{"compound": "GaAlF6", "space_group": "R-3", "method": "ML-GW (G0W0@r2SCAN)", "predicted energy gap [eV]": 11.06}
{"compound": "Ba₂Sc₂O₇", "space_group": "Imma", "method": "ML-HSE", "predicted energy gap [eV]": 3.75}